| crystal | symmetry | theory | visible light transmittance of a 10 nm film [%] |
|---|---|---|---|
| CuAl3 | Cmcm | ML-r²SCAN | 9 |
| Pd8AgCu2 | Immm | ML-r²SCAN | 24 |